## BaIr2O6 (P-31m), (10-11) surface
ML-DFT-r2SCAN results
mean in-plane tensile surface stress: 0.45 N/m

## FrRbCrO<sub>4</sub> (010) (P2<sub>1</sub>/c, no. 14)
ML-DFT-r2SCAN results
mean in-plane tensile surface stress: 0.12 N/m

## Mo<sub>3</sub>P<sub>4</sub> (101) (I4/mmm, no. 139)
ML-DFT-r2SCAN results
mean in-plane tensile surface stress: 1.44 N/m

## CaTe<sub>4</sub> (100) (P4/mcc, no. 124)
ML-r2SCAN+rVV10 results
mean in-plane tensile surface stress: 0.24 N/m

## Hf<sub>2</sub>N<sub>2</sub>Se (001) (Immm, no. 71)
ML-DFT-r2SCAN results
mean in-plane tensile surface stress: -0.51 N/m

## Mn<sub>2</sub>NiIn (010) (Imm2, no. 44)
ML-DFT-r2SCAN results
mean in-plane tensile surface stress: 1.84 N/m

## KGeTaO5 (C2/c), (110) surface
ML-DFT-r2SCAN results
mean in-plane tensile surface stress: 0.36 N/m

## Sn<sub>5</sub>Bi<sub>15</sub>Au<sub>8</sub> (312) (I422, no. 97)
ML-DFT-r2SCAN results
mean in-plane tensile surface stress: 0.58 N/m